Learned estimates of DFT results for known or invented materials:

ML-r2SCAN meta-GGA run on Sc2HfO5 [Pnma] finished: mean lattice thermal conductivity with one isotope of each element at 300 K by the Boltzmann equation in r2SCAN = 2.39 W/(m K)
ML-r2SCAN+U run on Na7MgFe7Ni8F48 [P21/c], at 300 K finished: isotopically pure lattice thermal conductivity = 1.97 W/(m K)
ML-r2SCAN meta-GGA run on monoclinic CsNaZnS2 [C2/c, no. 15] finished: mean lattice thermal conductivity with one isotope of each element at 300 K by the Boltzmann equation in r2SCAN = 1.08 W/(m K)
ML-r2SCAN meta-GGA run on orthorhombic AgH7C6N6 [Pna21, no. 33], temp. 300 K finished: isotopically pure lattice thermal conductivity = 0.83 W/(m K)
ML-r2SCAN meta-GGA run on trigonal Mg2Al2O5 [P-3m1, no. 164], temperature: 300 finished: mean lattice thermal conductivity with one isotope of each element at 300 K by the Boltzmann equation in r2SCAN = 23.5 W/(m K)
ML-r2SCAN meta-GGA run on orthorhombic KTb2CuS4 [Cmcm, no. 63], temp. 300 K finished: isotopically pure lattice thermal conductivity = 2.92 W/(m K)
ML-r2SCAN+rVV10 run on triclinic Cd2In6Sn2AsP9 [P1, no. 1], temperature: 300 finished: mean lattice thermal conductivity with one isotope of each element at 300 K by the Boltzmann equation in r2SCAN = 22.1 W/(m K)
ML-r2SCAN meta-GGA run on orthorhombic In3NSe3 [Pnma, no. 62], temp. 300 K finished: isotopically pure lattice thermal conductivity = 2.12 W/(m K)
ML-r2SCAN meta-GGA run on monoclinic CsRaLiCrO5 [P21/c, no. 14], temperature: 300 finished: mean lattice thermal conductivity with one isotope of each element at 300 K by the Boltzmann equation in r2SCAN = 0.74 W/(m K)
ML-r2SCAN meta-GGA run on orthorhombic Sm7SbO12 [I212121, no. 24], temp. 300 K finished: isotopically pure lattice thermal conductivity = 3.7 W/(m K)
ML-r2SCAN+rVV10 run on tetragonal Mg4CdS5 [I-4, no. 82] finished: mean lattice thermal conductivity with one isotope of each element at 300 K by the Boltzmann equation in r2SCAN = 10.0 W/(m K)
ML-r2SCAN+rVV10 run on tetragonal HgBeS2 [I-42d, no. 122], temp. 300 K finished: isotopically pure lattice thermal conductivity = 1.86 W/(m K)